At the ML-HSE06 + spin-orbit coupling level, the AlAs0.0625Sb0.9375/GaAs0.0625Sb0.9375 heterojunction grown on GaSb(001) (remark: this method failed a lab check) shows a valence band offset (AlAs0.0625Sb0.9375 relative to GaAs0.0625Sb0.9375) of -0.48 eV.

According to ML-HSE06 + spin-orbit coupling, the Si0.75Ge0.21875Sn0.03125/In0.1875Al0.625Ga0.1875As heterojunction grown on Si0.25Ge0.75(001) (remark: this method failed a lab check) has a valence band offset (Si0.75Ge0.21875Sn0.03125 relative to In0.1875Al0.625Ga0.1875As) of 0.26 eV.

At the ML-HSE06 + spin-orbit coupling level, the In0.3125Ga0.6875As/GaAs0.25Sb0.75 heterojunction grown on InP(001) (remark: this method failed a lab check) shows a valence band offset (In0.3125Ga0.6875As relative to GaAs0.25Sb0.75) of -0.55 eV.

At the ML-HSE06 + spin-orbit coupling level, the Te/Al0.5625Ga0.4375As heterojunction grown on GaP0.875Sb0.125(001) (remark: this method failed a lab check) shows a valence band offset (Te relative to Al0.5625Ga0.4375As) of 1.41 eV.

At the ML-HSE06 + spin-orbit coupling level, the Zn0.1875Mg0.8125S/Ge heterojunction grown on In0.25Al0.75P(001) (remark: this method failed a lab check) shows a valence band offset (Zn0.1875Mg0.8125S relative to Ge) of -2.49 eV.

At the ML-HSE06 + spin-orbit coupling level, the Cd0.8125Mg0.1875Se0.375Te0.625/CdSe0.5625Te0.4375 heterojunction grown on Hg0.625Zn0.375Te(001) (remark: this method failed a lab check) shows a valence band offset (Cd0.8125Mg0.1875Se0.375Te0.625 relative to CdSe0.5625Te0.4375) of 0.01 eV.

At the ML-HSE06 + spin-orbit coupling level, MgS0.1875Se0.8125/InP on ZnSe0.4375Te0.5625(001) (remark: this method failed a lab check) shows a valence band offset (MgS0.1875Se0.8125 relative to InP) of -1.42 eV.

According to ML-HSE06 + spin-orbit coupling, the In0.9375Ga0.0625As/In0.3125Al0.6875As0.875Sb0.125 heterojunction grown on In0.375Al0.625As(001) (remark: this method failed a lab check) has a valence band offset (In0.9375Ga0.0625As relative to In0.3125Al0.6875As0.875Sb0.125) of 0.31 eV.

At the ML-HSE06 + spin-orbit coupling level, the In0.375Al0.4375Ga0.1875As/Al0.125Ga0.875As0.625Sb0.375 heterojunction grown on GaAs(001) (remark: this method failed a lab check) shows a valence band offset (In0.375Al0.4375Ga0.1875As relative to Al0.125Ga0.875As0.625Sb0.375) of -0.60 eV.

According to ML-HSE06 + spin-orbit coupling, In0.8125Al0.1875P/GaAs0.25Sb0.75 on InP(001) (remark: this method failed a lab check) has a valence band offset (In0.8125Al0.1875P relative to GaAs0.25Sb0.75) of -1.11 eV.

At the ML-HSE06 + spin-orbit coupling level, the Zn0.5625Cd0.4375Se/GaAs heterojunction grown on GaAs(110) (remark: this method failed a lab check) shows a valence band offset (Zn0.5625Cd0.4375Se relative to GaAs) of -0.74 eV.

According to ML-HSE06 + spin-orbit coupling, AlP/In0.5Ga0.5As on InP(001) (remark: this method failed a lab check) has a valence band offset (AlP relative to In0.5Ga0.5As) of -0.63 eV.

At the ML-HSE06 + spin-orbit coupling level, the In0.25Ga0.75N/Mg0.375Cd0.125Zn0.5O heterojunction grown on ZnO(0001) (remark: this method failed a lab check) shows a valence band offset (In0.25Ga0.75N relative to Mg0.375Cd0.125Zn0.5O) of 0.46 eV.

At the ML-HSE06 + spin-orbit coupling level, the Al0.625Ga0.375P0.625Sb0.375/GaAs0.9375Sb0.0625 heterojunction grown on In0.5Al0.5P(001) (remark: this method failed a lab check) shows a valence band offset (Al0.625Ga0.375P0.625Sb0.375 relative to GaAs0.9375Sb0.0625) of -0.06 eV.

At the ML-HSE06 + spin-orbit coupling level, the GaP0.375Sb0.625/In0.5Ga0.5As heterojunction grown on In0.875Al0.125P(110) (remark: this method failed a lab check) shows a valence band offset (GaP0.375Sb0.625 relative to In0.5Ga0.5As) of 0.39 eV.

At the ML-HSE06 + spin-orbit coupling level, AlSb/In0.5625Al0.4375As0.5Sb0.5 on GaSb(001) (remark: this method failed a lab check) shows a valence band offset (AlSb relative to In0.5625Al0.4375As0.5Sb0.5) of 0.04 eV.

At the ML-HSE06 + spin-orbit coupling level, the AlAs0.625P0.375/In0.5625Ga0.4375As heterojunction grown on GaAs(001) (remark: this method failed a lab check) shows a valence band offset (AlAs0.625P0.375 relative to In0.5625Ga0.4375As) of -0.89 eV.

At the ML-HSE06 + spin-orbit coupling level, the In0.9375Ga0.0625As0.75Sb0.25/CdSe0.9375Te0.0625 heterojunction grown on GaSb(001) (remark: this method failed a lab check) shows a valence band offset (In0.9375Ga0.0625As0.75Sb0.25 relative to CdSe0.9375Te0.0625) of 0.94 eV.

At the ML-HSE06 + spin-orbit coupling level, the In0.625Al0.375As0.875P0.125/In0.5625Al0.25Ga0.1875As heterojunction grown on Al0.75Ga0.25Sb(001) (remark: this method failed a lab check) shows a valence band offset (In0.625Al0.375As0.875P0.125 relative to In0.5625Al0.25Ga0.1875As) of -0.10 eV.

At the ML-HSE06 + spin-orbit coupling level, the GaAs/GaAs0.375Sb0.625 heterojunction grown on GaAs(001) (remark: this method failed a lab check) shows a valence band offset (GaAs relative to GaAs0.375Sb0.625) of -0.80 eV.

According to ML-HSE06 + spin-orbit coupling, the Si0.28125Ge0.71875/In0.5Al0.5P heterojunction grown on Al0.375Ga0.625As(001) (remark: this method failed a lab check) has a valence band offset (Si0.28125Ge0.71875 relative to In0.5Al0.5P) of 1.11 eV.

According to ML-HSE06 + spin-orbit coupling, the In0.5Ga0.5P/Al0.875Ga0.125As0.75Sb0.25 heterojunction grown on GaP(001) (remark: this method failed a lab check) has a valence band offset (In0.5Ga0.5P relative to Al0.875Ga0.125As0.75Sb0.25) of -0.51 eV.

At the ML-HSE06 + spin-orbit coupling level, the In0.125Al0.875P/GaP heterojunction grown on Al0.4375Ga0.5625As(001) (remark: this method failed a lab check) shows a valence band offset (In0.125Al0.875P relative to GaP) of -0.56 eV.

According to ML-HSE06 + spin-orbit coupling, the AlAs0.8125P0.1875/MgS heterojunction grown on Ge(110) (remark: this method failed a lab check) has a valence band offset (AlAs0.8125P0.1875 relative to MgS) of 2.30 eV.

At the ML-HSE06 + spin-orbit coupling level, the In0.4375Ga0.5625Sb/AlAs heterojunction grown on GaSb(001) (remark: this method failed a lab check) shows a valence band offset (In0.4375Ga0.5625Sb relative to AlAs) of 0.98 eV.

At the ML-HSE06 + spin-orbit coupling level, Ge/AlAs0.3125P0.6875 on GaAs(110) (remark: this method failed a lab check) shows a valence band offset (Ge relative to AlAs0.3125P0.6875) of 1.47 eV.

At the ML-HSE06 + spin-orbit coupling level, the In0.4375Al0.375Ga0.1875As/In0.1875Al0.8125P heterojunction grown on GaAs(110) (remark: this method failed a lab check) shows a valence band offset (In0.4375Al0.375Ga0.1875As relative to In0.1875Al0.8125P) of 0.85 eV.

At the ML-HSE06 + spin-orbit coupling level, the In0.8125Ga0.1875As0.875Sb0.125/Hg0.5Zn0.5Se heterojunction grown on InP(001) (remark: this method failed a lab check) shows a valence band offset (In0.8125Ga0.1875As0.875Sb0.125 relative to Hg0.5Zn0.5Se) of 0.71 eV.

At the ML-HSE06 + spin-orbit coupling level, the Si0.25Ge0.625Sn0.125/Si0.46875Ge0.53125 heterojunction grown on Si0.25Ge0.75(001) (remark: this method failed a lab check) shows a valence band offset (Si0.25Ge0.625Sn0.125 relative to Si0.46875Ge0.53125) of 0.42 eV.

According to ML-HSE06 + spin-orbit coupling, the AlP0.75Sb0.25/GaAs0.75Sb0.25 heterojunction grown on Al0.625Ga0.375As(001) (remark: this method failed a lab check) has a valence band offset (AlP0.75Sb0.25 relative to GaAs0.75Sb0.25) of -0.72 eV.

At the ML-HSE06 + spin-orbit coupling level, the AlAs0.75Sb0.25/In0.5Al0.5As0.875P0.125 heterojunction grown on In0.75Al0.25As(001) (remark: this method failed a lab check) shows a valence band offset (AlAs0.75Sb0.25 relative to In0.5Al0.5As0.875P0.125) of 0.14 eV.

At the ML-HSE06 + spin-orbit coupling level, the Si0.6875Ge0.3125/Si0.28125Ge0.71875 heterojunction grown on Ge(001) (remark: this method failed a lab check) shows a valence band offset (Si0.6875Ge0.3125 relative to Si0.28125Ge0.71875) of -0.20 eV.